Surrogate-model predictions

estimated HSE gives a Mg-on-Mo substitution paired with interstitial Cl in molybdenite (moly disulfide) (space group P6_3/mmc) (remark: shallow levels aren't counted) a transition level above valence band (+1/0) of 0.06 eV. estimated HSE gives Cu on C's site next to Zn on C's site in C (space group Fd-3m) (remark: shallow levels aren't counted) a transition level above valence band (-1/-2) of 3.52 eV. estimated HSE predicts that As at a substitutional site paired with Lu at a substitutional site in diamond cubic elemental silicon (remark: shallow levels aren't counted) has a transition level above valence band (+1/0) of 0.14 eV. ML-predicted HSE gives a N-on-C substitution paired with a Sn-on-C substitution in 3C-carborundum (space group F-43m) (remark: shallow levels aren't counted) a transition level above valence band (+2/+1) of 0.24 eV. ML-HSE gives B on Al's site next to Cl on N's site in wurtzite AlN (space group P63mc) (remark: shallow levels aren't counted) a transition level above valence band (+2/+1) of 4.57 eV. estimated HSE predicts that a F-on-N substitution paired with interstitial Mn in hexagonal gallium mononitride (remark: shallow levels aren't counted) has a transition level above valence band (+2/+1) of 2.24 eV. estimated HSE predicts that interstitial H next to interstitial vanadium (V, which isn't a vacancy) in zinc-blende GaP (space group F-43m) (remark: shallow levels aren't counted) has a transition level above valence band (+2/+1) of 0.32 eV. ML-estimated HSE predicts that a Sc-on-Y substitution paired with a Ta-on-Y substitution in cubic yttrium sesquioxide (space group Ia-3) (remark: shallow levels aren't counted) has a transition level above valence band (+2/+1) of 4.44 eV. ML-HSE predicts that a vacancy on the Si sublattice paired with interstitial Cr in beta-trisilicon tetranitride (space group P6_3/m) (remark: shallow levels aren't counted) has a transition level above valence band (+1/0) of 0.88 eV. ML-estimated HSE gives a C-on-O substitution paired with interstitial N in zincite (zinc monoxide) (remark: shallow levels aren't counted) a transition level above valence band (+4/+3) of 0.38 eV. ML-estimated HSE predicts that Hf on Si's site next to interstitial Cr in α-quartz SiO2 (space group P3221) (remark: shallow levels aren't counted) has a transition level above valence band (+2/+1) of 2.39 eV. ML-estimated HSE gives a Be-on-Al substitution paired with a Be-on-Al substitution in α-aluminum(III) oxide (space group R-3c) (remark: shallow levels aren't counted) a transition level above valence band (+2/+1) of 0.52 eV. surrogate HSE gives a F-on-O substitution paired with a Sc-on-Si substitution in Si2N2O (disilicon dinitride oxide) (space group Cmc2_1) (remark: shallow levels aren't counted) a transition level above valence band (0/-2) of 4.84 eV. ML-estimated HSE gives a vacancy on the Hf sublattice paired with a vacancy on the Hf sublattice in monoclinic hafnium(IV) oxide (space group P2_1/c) (remark: shallow levels aren't counted) a transition level above valence band (-3/-4) of 2.26 eV. ML-HSE predicts that a B-on-Ga substitution paired with a vacancy on the Ga sublattice in β-gallium sesquioxide (space group C2/m) (remark: shallow levels aren't counted) has a transition level above valence band (-1/-2) of 1.96 eV. surrogate HSE gives a N-on-O substitution paired with a Zr-on-Ge substitution in rutile germanium(IV) oxide (space group P4_2/mnm) (remark: shallow levels aren't counted) a transition level above valence band (0/-1) of 2.18 eV. surrogate HSE gives Ag at a substitutional site paired with Be at a substitutional site in diamond-cubic germanium (space group Fd-3m) (remark: shallow levels aren't counted) a transition level above valence band (-2/-3) of 0.69 eV. surrogate HSE gives a Mg-on-Sn substitution paired with a Ti-on-Sn substitution in rutile tin(IV) oxide (remark: shallow levels aren't counted) a transition level above valence band (+1/0) of 0.48 eV. ML-HSE predicts that a P-on-Mg substitution paired with a Sc-on-Mg substitution in rocksalt magnesium monoxide (remark: shallow levels aren't counted) has a transition level above valence band (-1/-2) of 6.16 eV. surrogate HSE gives a F-on-Sb substitution paired with interstitial Fe in zincblende gallium(III) antimonide (space group F-43m) (remark: shallow levels aren't counted) a transition level above valence band (+2/0) of 0.15 eV. surrogate HSE predicts that a K-on-Hf substitution paired with a Se-on-O substitution in HfZrO4 (hafnium zirconate) (space group Pc) (an ordered alloy) (remark: shallow levels aren't counted) has a transition level above valence band (+1/-1) of 2.11 eV. estimated HSE gives Lu on Hf's site next to Zr on Hf's site in HfSiO4 (space group I41/amd) (remark: shallow levels aren't counted) a transition level above valence band (-1/-2) of 6.43 eV. ML-estimated HSE predicts that an Ag-on-Zn substitution paired with interstitial C in zincblende zinc monosulfide (space group F-43m) (remark: shallow levels aren't counted) has a transition level above valence band (0/-1) of 1.65 eV. surrogate HSE gives a Hf-on-Ca substitution paired with a Se-on-F substitution in alpha-calcium difluoride (remark: shallow levels aren't counted) a transition level above valence band (+3/+2) of 2.35 eV. ML-predicted HSE gives an I-on-O substitution paired with interstitial Na in c-diindium trioxide (remark: shallow levels aren't counted) a transition level above valence band (+4/+2) of 0.28 eV. ML-estimated HSE predicts that a B-on-Ce substitution paired with interstitial Cl in cubic ceric oxide (remark: shallow levels aren't counted) has a transition level above valence band (0/-1) of 2.53 eV. ML-predicted HSE predicts that Ca on Zr's site next to Se on O's site in monoclinic ZrO2 (space group P21/c) (remark: shallow levels aren't counted) has a transition level above valence band (+4/+2) of 0.67 eV. ML-estimated HSE gives F on As's site next to interstitial Mn in zinc-blende GaAs (space group F-43m) (remark: shallow levels aren't counted) a transition level above valence band (0/-1) of 1.16 eV. ML-predicted HSE predicts that a C-on-B substitution paired with interstitial F in BN (boron nitride) (space group F-43m) (remark: shallow levels aren't counted) has a transition level above valence band (+2/+1) of 0.3 eV. estimated HSE gives Mo on Sr's site next to Se on O's site in tetragonal SrTiO3 (space group I4/mcm) (remark: shallow levels aren't counted) a transition level above valence band (+4/+3) of 1.33 eV. surrogate HSE predicts that Ba on La's site next to Sn on La's site in hexagonal La2O3 (space group P-3m1) (remark: shallow levels aren't counted) has a transition level above valence band (+1/0) of 0.74 eV. ML-HSE predicts that a Bi-on-Ge substitution paired with interstitial Cr in zincblende GeSi (an ordered alloy) (remark: shallow levels aren't counted) has a transition level above valence band (+2/+1) of 0.42 eV.